Output of a DFT surrogate for possibly hypothetical materials (not simulated directly)

crystal & space group & system & functional & remark & result \\
\hline
amorphous Al2O3-La2O3 (molar ratio 90:10) & - & - & ML-r2SCAN+rVV10 & a learned potential made the glass & Young's modulus 139 GPa \\
Sc2SbTe & Pbcm & (100) surface & ML-r2SCAN+rVV10 & - & surface energy 1.0 J/m2 \\
(1 2 0)-oriented Ca1 O2 Zn1 surface & No. 33 & - & ML-r2SCAN+rVV10 & - & ionization potential 4.4 eV \\
Bi1 Hf4 Sn2 W1 & No. 47 & - & ML-r²SCAN & - & bulk modulus 116 GPa \\